Surrogate-model predictions

zirconium disilicide (021) deposited on nickel disilicide (110)
functional: surrogate r²SCAN+rVV10
work of separation: 2.18 J/m²

Pm-3m PaIr3(100) on Pm-3m TiRu(100)
functional: surrogate r²SCAN+rVV10
work of separation: 6.09 J/m²

nickel disilicide (110) deposited on HfRu(100)
functional: surrogate r²SCAN+rVV10
work of separation: 4.29 J/m²

Im-3m W(110) on P6/mmm ThNi2(10-10)
functional: surrogate r²SCAN+rVV10
work of separation: 4.64 J/m²

β-W(110) deposited on hexagonal carbon(0001)
functional: surrogate r²SCAN+rVV10
work of separation: 0.93 J/m²

vanadium aluminum carbide (0001) deposited on ZrRh3(100)
functional: surrogate r²SCAN+rVV10
work of separation: 5.67 J/m²

potassium triselenide (110) deposited on hexagonal zinc sulfide (10-10) [4H polytype]
functional: surrogate r²SCAN+rVV10
work of separation: 0.41 J/m²

Fd-3m C(110) on C2/m BaBiO3(111)
functional: surrogate r²SCAN+rVV10
work of separation: 2.27 J/m²